Estimates, from a fitted model

At room temperature, Tl2Cu2GeS4 has an ML-estimated energy gap of 1.47 eV. At room temperature, YbRu4P12 has an ML-estimated Debye temperature Θ_D of 500 K. At room temperature, Al2GeO5 has an ML-estimated bulk modulus of 140 GPa. At room temperature, Mg3.49Y0.008Ce0.002Sb2 has an ML-estimated linear thermal expansion coefficient of 20 10⁻⁶/K.